Estimates, from a fitted model

# ML-estimated elastic modulus E [gigapascals]; ML-estimated highest Γ-point phonon frequency [THz]
GeB2Pt2: 159 21.7
CCo$_{0.28}$Mg$_{0.72}$: 178 33.7
YbZn$_{33}$Ir$_6$: 133 8.06
Ti0.03V0.97C: 447 19.5
Yb$_2$Si: 63 7.09
Yb$_2$Er$_2$Lu$_2$Sn$_6$O$_{21}$: 236 23.2
Mo$_5$Pt$_3$: 308 8.13
TaC$_{0.9642}$Ge$_{0.0298}$: 489 18.6
Mn$_2$NbSbPtO$_{10}$: 198 24.8
Ti$_6$FeSiC$_4$: 321 19.7
Cu2Ga0.09Ge0.91Se3 (space group Imm2): 55 8.62
Cu$_{0.57}$Ni$_{0.43}$: 172 8.70
TlCo$_2$P$_2$O$_7$: 81 34.4
Nb$_{0.47}$P$_{0.53}$N$_{0.967}$: 278 26.5
hexagonal CeC$_6$ (space group P6$_3$/mmc, no. 194): 241 46.1
W0.1Te0.9O2: 62 25.8
Fe$_2$WSi$_4$: 327 14.6
tetragonal Fe$_{1.59}$Ge$_{2.41}$N$_{0.86}$ (space group I4/mcm, no. 140): 201 14.7
In$_{0.96}$Hg$_{0.04}$: 21.4 3.57
Li2ZnSiO4: 128 27.4
ZnKNi$_2$Sb$_2$: 62 7.47
TbFeCo4: 140 8.68
BeNi$_2$Sb$_2$Se: 127 12.6
Lu$_2$TaAl$_2$Ni$_4$Pd$_8$: 188 8.47
In$_{0.85}$Ni$_{0.15}$: 57 5.55
V$_3$Zn: 155 9.28
AgPt$_2$: 175 5.75
Zr$_4$HfC$_4$O: 381 19.7
Rh$_{0.03}$Ru$_{0.97}$: 468 7.92
HfZrInN: 214 14.6
TiRhSb: 155 7.01
Fe$_{0.98}$Ni$_{0.02}$: 200 9.14